Machine-learning estimates (not first-principles results).

[ML-r2SCAN meta-GGA] glassy FeZrSi (atomic ratio Fe:Zr:Si = 44:29:27) (remark: a learned potential made the glass): mass density = 6.42 g/cm^3
[ML-r2SCAN+rVV10] amorphous Zn40Ta33Se27 oxide (remark: a learned potential made the glass): mass density = 6.10 g/cm^3
[ML-r2SCAN+rVV10] Al–Si–Ba–O–N glass (27.6 at.% Al, 11 at.% Si, 3.8 at.% Ba, 38 at.% O and 19.6 at.% N) (remark: a learned potential made the glass): mass density = 3.33 g/cm^3
[ML-r2SCAN+rVV10] B–Zn–O glass (26.8 at.% B, 16.5 at.% Zn and 56.7 at.% O) (remark: a learned potential made the glass): mass density = 3.38 g/cm^3
[ML-r2SCAN+rVV10] La–Sr–Hf–Ti–O glass (17.3 at.% La, 12.1 at.% Sr, 6.4 at.% Hf, 4.4 at.% Ti and 59.8 at.% O) (remark: a learned potential made the glass): mass density = 5.95 g/cm^3
[ML-r2SCAN+rVV10] amorphous Al61Si39 oxynitride with 27% N (remark: a learned potential made the glass): mass density = 2.95 g/cm^3
[ML-r2SCAN+rVV10] Ti–Y–O–N glass (35.8 at.% Ti, 1.5 at.% Y, 40.8 at.% O and 22 at.% N) (remark: a learned potential made the glass): mass density = 4.21 g/cm^3
[ML-r2SCAN meta-GGA] amorphous Pd60B32Al8 (remark: a learned potential made the glass): mass density = 8.24 g/cm^3
[ML-r2SCAN+rVV10] Al–Sr–O glass (28.3 at.% Al, 14.6 at.% Sr and 57.1 at.% O) (remark: a learned potential made the glass): mass density = 3.54 g/cm^3
[ML-r2SCAN+rVV10] Ti–La–O glass (22.1 at.% Ti, 13.5 at.% La and 64.4 at.% O) (remark: a learned potential made the glass): mass density = 5.00 g/cm^3
[ML-r2SCAN meta-GGA] glassy TiCoPb (atomic ratio Ti:Co:Pb = 66:27:7) (remark: a learned potential made the glass): mass density = 6.36 g/cm^3
[ML-r2SCAN+rVV10] amorphous Sc80Ge20 oxide (remark: a learned potential made the glass): mass density = 4.02 g/cm^3